Machine-learning estimates, not calculations

Crystal  Symmetry  System  Theory  Remark  Result
zinc-blende SiGe  F-43m  B on Si's site next to interstitial vanadium (V, which isn't a vacancy), an ordered alloy  surrogate hybrid DFT (HSE06)  -  binding energy E<sub>b</sub> (> 0 is attractive) for Fermi level at the valence band maximum 0.9 eV
titanium dioxide  P4<sub>2</sub>/mnm  P<sub>i</sub> migration, rutile, +3 charge state  surrogate hybrid DFT (HSE06)  -  migration barrier 1.28 eV
monoclinic ZrO2  P21/c  Al on Zr's site next to In on Zr's site  ML-predicted hybrid DFT (HSE06)  -  binding energy E<sub>b</sub> (> 0 is attractive) for neutral pair from neutral constituents 1.53 eV
silicon carbide  F-43m  interstitial vanadium diffusion, 3C, neutral  estimated hybrid DFT (HSE06)  -  migration barrier 2.34 eV
monoclinic hafnium oxide  P2<sub>1</sub>/c  arsenic-beryllium pair (As<sub>O</sub>–Be<sub>i</sub>)  ML-predicted hybrid DFT (HSE06)  shallow levels aren't counted  E(7+/5+) - E<sub>VBM</sub> 1.35 eV
tin dioxide  P4<sub>2</sub>/mnm  Mn<sub>i</sub> migration, rutile, +4 charge state  ML-hybrid DFT (HSE06)  -  migration barrier 0.93 eV
InP  F-43m  Te migration by the interstitial mechanism, zinc-blende, charge -2  ML-predicted DFT (r2SCAN)  -  migration barrier 1.07 eV
boron arsenide  F-43m  Mo<sub>i</sub> migration, zinc-blende, +1 charge state  ML-estimated DFT (r2SCAN)  -  migration barrier 2.56 eV
beta-silicon nitride  P6<sub>3</sub>/m  arsenic-gallium pair (As<sub>N</sub>–Ga<sub>Si</sub>)  surrogate hybrid DFT (HSE06)  -  binding energy E<sub>b</sub> (> 0 is attractive) for As<sub>N</sub><sup>2+</sup> + Ga<sub>Si</sub><sup>0</sup> → (As<sub>N</sub>-Ga<sub>Si</sub>)<sup>2+</sup> 2.05 eV
2H-tungsten diselenide  -  vacancy-potassium pair (Va<sub>W</sub>–K<sub>i</sub>)  ML-estimated hybrid DFT (HSE06)  shallow levels aren't counted  E(-/2-) - E<sub>VBM</sub> 0.97 eV
aluminum nitride  -  lithium-phosphorus pair (Li<sub>Al</sub>–P<sub>N</sub>)  estimated hybrid DFT (HSE06)  -  binding energy E<sub>b</sub> (> 0 is attractive) for neutral pair from neutral constituents 2.47 eV
diamond (carbon)  -  copper-chromium pair (Cu<sub>C</sub>–Cr<sub>i</sub>)  estimated hybrid DFT (HSE06)  shallow levels aren't counted  E(-/2-) - E<sub>VBM</sub> 5.05 eV